Pr4NSe3Cl3 (#13); ML-r2SCAN; hole mass 1.83 m_e
BaAg5(10-10) [P6/mmm] deposited on ZnO(11-20) [P63mc]; ML-r2SCAN+rVV10 (remark: this method failed a lab check); work of separation 1.36 J/m²